Predictions of a model fitted to DFT for possibly hypothetical materials (not simulated directly):

- triclinic ZnMn2YO6 (P1, triclinic), at 300 K: ML-r2SCAN+U percentage of the inverse lifetime of heat-carrying phonons due to four-phonon collisions 6.4
- trigonal Tm4In2O9 (P-3c1, trigonal), at 300 K: ML-r2SCAN meta-GGA percentage of the inverse lifetime of heat-carrying phonons due to four-phonon collisions 3.44